Machine-learning estimates (not first-principles results):

Crystal	Space group	Case	Functional	Remark	Result
tetragonal HgMgSe2	#122	V_{Hg}	ML-DD-RSH-CAM	further charges may be stable	acceptor level (0/−1) above Ev 1.06 eV
SrAg2Zn4	I4/mmm	-	ML-r2SCAN meta-GGA	-	plasma frequency ωp 5.28 eV
monoclinic Y6PN2S3	#12	-	ML-GGA-PBEsol	-	incompressibility 114 GPa
a-SiO2/(Zr,Tl)Ox/a-HfO2 (Zr:Tl = 75:25 in the interlayer)	-	-	ML-r2SCAN meta-GGA	a learned potential made the glass; this method failed a lab check; the HfO2 is largely crystalline	threshold voltage shift ΔVth -0.354 V